InSe monolayer supported on As(01-12) was studied in ML-r²SCAN+rVV10, where its ideal work of separation (unrelaxed) equals 0.28 J/m².